# Predictions of a model fitted to DFT for possibly hypothetical materials (not first-principles results)

InSn$_{4}$Sb$_{3}$Te$_{4}$P$_{2}$ (P2/m, #10), (10-1) surface
functional: ML-r2SCAN
adsorption energy of C by r2SCAN: 4.23 eV

Y$_{3}$GaGe$_{3}$ (Imm2, #44)
functional: ML-r2SCAN
phonon-limited resistivity at 300 K: 42.7 μΩ cm

monolayer PdSe$_{2}$ in contact with PtTe$_{2}$
functional: ML-r²SCAN+rVV10 with HSE06 band edges
remark: this method failed a lab check
electron barrier: 0.77 eV

Cd$_{4}$OS$_{3}$ (Pmn2$_{1}$, #31), nitrogen substitutional on sulfur ($\mathrm{N_{S}}$)
functional: ML-HSE06
remark: further charges may be stable
transition level above valence band (0/-1): 0.85 eV

SrCaMgAs$_{2}$ (Cmc2$_{1}$, #36), lanthanum substitutional on calcium ($\mathrm{La_{Ca}}$)
functional: an ML model of the study of a defect (r²SCAN, against HSE06's band edges)
remark: further charges may be stable
defect's formation energy in mid-gap, under the growth that favours it: -0.01 eV

H-terminated diamond(111) covered by Pt$_{5}$Ga$_{3}$
functional: ML-r²SCAN with HSE06 band edges
remark: this method failed a lab check
electron barrier: 4.75 eV

Y$_{6}$HfBiAs$_{3}$P (P-3m1, #164)
functional: ML-r2SCAN
formation energy: -1.40 eV per atom

a-Te-Sb-Co-Se (21 at.% Sb, 10 at.% Co and 4 at.% Se, balance Te)
functional: ML-r²SCAN+rVV10
remark: a learned potential made the glass
Young's modulus: 23.3 GPa

Ta$_{3}$VRu$_{4}$ (Pmmm, #47)
functional: ML-r2SCAN
bulk modulus: 257 GPa

omega-Ti, dilute solid solution of copper
functional: ML-r2SCAN
heat of solution from its element: 0.43 eV

AgIn$_{3}$P$_{2}$Se$_{2}$ (P-4m2, #115), fluorine substitutional on selenium ($\mathrm{F_{Se}}$)
functional: ML-HSE06
remark: further charges may be stable
transition level above valence band (+1/0): 0.92 eV

Cs$_{2}$Zn(SO$_{4}$)$_{2}$·2H$_{2}$O (P-1, #2)
functional: ML-r2SCAN
hole mass: 10.3 m_e

junction between In$_{0.125}$Al$_{0.875}$As$_{0.125}$Sb$_{0.875}$ and InAlAs (In fraction 0.8125) (substrate: InP(001))
functional: ML-HSE06+SOC
remark: this method failed a lab check
hole barrier from the first layer into the second: 0.49 eV

Ga(010) on top of bixbyite-structured Sc$_{2}$O$_{3}$(110)
functional: ML-r²SCAN+rVV10 with HSE06 band edges
electron barrier: 2.06 eV

Ba5Rh2 (C2/c)
functional: ML-r2SCAN
estimated band gap: 0.00 eV

InSnSe$_{3}$ (R-3, #148)
functional: ML-r²SCAN+rVV10
mean lattice thermal conductivity with one isotope of each element at 300 K by the Boltzmann equation in r2SCAN: 2.47 W/(m K)